Surrogate-model predictions

Task: estimate the estimated HSE06 result for substitutional As on the Ga site as a nearest neighbour of Na occupying one Ga site in β-Ga2O3.
Answer: energy lowering upon pairing, As_Ga(+2) + Na_Ga(-1) → As_Ga–Na_Ga(+1) 1.33 eV

Q: What does ML-predicted HSE06 give for a lithium atom occupying a zinc site next to a Ti_Zn substitution in wurtzite ZnO in P63mc?
A: The binding energy (positive if they attract) (Li_Zn(-1) + Ti_Zn(+2) → Li_Zn–Ti_Zn(+1)) is 1.12 eV.

Q: What does ML-HSE06 give for a complex of a F_S substitution and a Cl_i interstitial in bulk 2H-MoS2?
A: The neutral-state association energy is 1.26 eV.

Q: What does ML-estimated HSE06 give for the Al vacancy with an empty Al lattice site as its nearest neighbour in wurtzite AlN?
A: The binding energy (positive if they attract) (v_Al(-1) + v_Al(0) → v_Al–v_Al(-1)) is 0.78 eV.

Q: What does ML-estimated HSE06 give for the first-neighbour pair formed by Si occupying one B site and a single Sn atom replacing B in c-BN?
A: The neutral binding energy is 1.62 eV.

Q: What does ML-estimated HSE06 give for substitutional W on the Al site and an interstitial Na atom side by side in alpha-Al2O3?
A: The E_B (neutral) is 2.39 eV.

Q: What does ML-predicted HSE06 give for the nearest-neighbour pair of Na at an interstitial site and interstitial Si in alpha-quartz SiO2 in P3221?
A: The charge-conserving binding energy for Na_i(+1) + Si_i(-1) → Na_i–Si_i(0) is 1.99 eV.

Q: What does ML-HSE06 give for a nearest-neighbor pair of W substituting for Ga and Si at a Ga site in zinc-blende GaP?
A: The binding energy with the Fermi level at the conduction band's bottom is 0.42 eV.

Task: estimate the ML-HSE06 result for Re at a site normally held by Si adjacent to N on the Si sublattice in Si2N2O in Cmc21.
Answer: complex binding energy, N_Si(0) + Re_Si(+1) → N_Si–Re_Si(+1) 1 eV

Task: estimate the ML-predicted HSE06 result for Cu on In's site next to interstitial Li in bixbyite In2O3.
Answer: binding energy for Cu_In(-1) + Li_i(+1) → Cu_In–Li_i(0) 0.89 eV

Task: estimate the ML-HSE06 result for the Pt-on-Si substitution and the Ge-on-Si substitution side by side in 4H-SiC.
Answer: charge-neutral pair binding energy -0.02 eV

Task: estimate the estimated HSE06 result for a nearest-neighbor pair of a Co_i interstitial and substitutional nitrogen on the oxygen sublattice in rock-salt MgO.
Answer: fixed-charge binding energy for N_O(-1) + Co_i(+1) → N_O–Co_i(0) 1.04 eV

Q: What does ML-predicted HSE06 give for a complex of a Si_Ge substitution and a Sn_Ge substitution in rutile GeO2?
A: The binding energy (positive if they attract) (Si_Ge(0) + Sn_Ge(0) → Si_Ge–Sn_Ge(0)) is 0.04 eV.

Q: What does ML-predicted HSE06 give for scandium in place of one silicon atom paired with interstitial beryllium in β-Si3N4?
A: The fixed-charge binding energy (q = +1) is 1.97 eV.

Task: estimate the ML-estimated HSE06 result for a complex of a Sr_Hf substitution and an extra, interstitial Na atom in HfZrO4 in Pc (an ordered alloy).
Answer: binding energy (positive if they attract) (Fermi level at the host's own trapped hole's level) -0.11 eV

Q: What does ML-estimated HSE06 give for C on the P sublattice and substitutional La on the In site on neighbouring sites in zinc-blende InP?
A: The energy released by the reaction C_P(-1) + La_In(0) + h⁺ → C_P–La_In(0) is 0.28 eV.

Task: estimate the ML-estimated HSE06 result for the first-neighbour pair formed by Ag on the Si sublattice and one Mg atom in place of a host Si atom in diamond cubic Si in Fd-3m.
Answer: fixed-charge binding energy (q = 0) 2.11 eV

Task: estimate the surrogate HSE06 result for the Ba_Ga-Si_Ga pair in InGaZnO4 in P2/m (an ordered alloy).
Answer: binding energy (positive if they attract) (Ba_Ga(+1) + Si_Ga(+1) → Ba_Ga–Si_Ga(+2)) 0.24 eV

Q: What does ML-HSE06 give for Nb replacing a Hf atom paired with interstitial Cr in monoclinic HfO2 in P21/c?
A: The binding energy (positive if they attract) (Nb_Hf(+1) + Cr_i(+2) → Nb_Hf–Cr_i(+3)) is -0.21 eV.

Q: What does ML-estimated HSE06 give for a Fe interstitial beside N on the O site in alpha-SnO?
A: The fixed-charge binding energy (q = +1) is 0.94 eV.

Task: estimate the surrogate HSE06 result for an interstitial Li atom and an interstitial H atom on neighbouring sites in zinc-blende SiGe (an ordered alloy).
Answer: pair binding energy (H_i(+1) + Li_i(+1) → H_i–Li_i(+2)) -0.19 eV

Task: estimate the ML-estimated HSE06 result for the 1NN complex of a single Mo atom replacing Ga with a single O interstitial in wurtzite GaN.
Answer: charge-conserving binding energy for Mo_Ga(+2) + O_i(0) → Mo_Ga–O_i(+2) 0.43 eV

Task: estimate the ML-predicted HSE06 result for a complex of substitutional Sc on the Ti sublattice and a Mn interstitial in anatase TiO2.
Answer: complex binding energy for total charge -1 0.13 eV

Task: estimate the surrogate HSE06 result for the As_Cu-Ca_Cu pair in cuprite Cu2O.
Answer: pair binding energy for a Fermi level at the valence band's top -0.69 eV